Estimates, from a fitted model

# ML-estimated melting temperature [K]; ML-estimated polycrystalline bulk modulus [GPa]; ML-estimated Young modulus [GPa]; ML-estimated volume per atom V₀ [Å³]
Hf3Mg: 1732, 90, 131, 22
TmBiO3: 1682, 90, 118, 14.8
cubic Ba0.89Sr0.11F2 (Fm-3m): 1525, 58, 66, 19.4
IrNi2: 1794, 249, 299, 12.1
Y2Te3 (Pnma): 1805, 48.5, 63, 32
Rb6PrBr9: 930, 13.5, 16.8, 40
EuZnSnO4: 1712, 125, 133, 13.7
Co12GeO20: 1589, 203, 220, 9.3
Nd2C2O7: 1499, 98, 109, 12.3
Rb6BiSe6: 916, 15.4, 18.9, 37
B6Br6: 455, 12.2, 19.5, 24